# Surrogate-model predictions for real and hypothetical materials

compound	symmetry	theory	universal elastic anisotropy (A$_U$)
tetragonal intermetallic YZrBe$_2$	P4/mmm	ML-r²SCAN	0.65
monoclinic Cs1 Si1 Te3 Tl1	C2/m	ML-r²SCAN+rVV10	2.44
MgNi4Sn8As3Au4	P4/nmm	ML-r²SCAN	0.66
triclinic calcium magnesium indium fluoride Ca$_7$Mg$_6$In$_2$F$_{32}$	P$\bar{1}$	ML-r²SCAN	0.30
orthorhombic intermetallic Mn$_2$Pt$_3$Al	Cmmm	ML-r²SCAN	0.50
tetragonal calcium rhodium germanide Ca$_4$RhGe	I422	ML-r²SCAN	0.95
hexagonal intermetallic ErZnAl	P6$_3$/mmc	ML-r²SCAN	0.45
tetragonal intermetallic LaCa$_2$Au$_3$	P4/mmm	ML-r²SCAN	0.081
trigonal barium lanthanum iron germanide BaLaFe$_2$Ge$_2$	P$\bar{3}$m1	ML-r²SCAN	0.55
orthorhombic lanthanum yttrium chromium silicide La$_6$Y$_3$CrSi$_3$	Cmcm	ML-r²SCAN	0.35
orthorhombic lithium copper bromide Li$_2$CuBr$_4$	Pnma	ML-r²SCAN+rVV10	0.60
monoclinic intermetallic Mg$_2$ZrZn$_{28}$Pt	C2/m	ML-r²SCAN	0.48
tetragonal intermetallic LuTiPt	P4/nmm	ML-r²SCAN	0.44
Y6GaSb2	P-62m	ML-r²SCAN	0.176
tetragonal H1 N1 Ni6 Zn2	P4/mmm	ML-r²SCAN	0.34
orthorhombic magnesium copper arsenide MgCuAs$_2$	Cmcm	ML-r²SCAN	1.78
tetragonal Ge2 La1 Rh1 Ru1 Ta6 V2	I$\bar{4}$m2	ML-r²SCAN	0.32
LaIr3Au2	P6/mmm	ML-r²SCAN	0.195
tetragonal Ga2 Ir1 Pd2 Pt1 Ti2	P$\bar{4}$m2	ML-r²SCAN	22.4
triclinic Gd1 O2 Sc1 Te1	P1	ML-r²SCAN	1.39
tetragonal intermetallic Mg$_2$Ir$_2$In	P4/mbm	ML-r²SCAN	0.71
orthorhombic Co3 Fe13 O51 P12	Cmme	ML-r²SCAN+U	0.185
Y3Sc3AgTe2	P-62m	ML-r²SCAN	0.34
hexagonal P2 Sc3 Si1	P6$_3$/mmc	ML-r²SCAN	0.35